ML estimates for materials that may not exist:

1. Sc2TlB3 (P-3m1), (10-10) surface plane: ML-r2SCAN E_surf 1.71 J/m2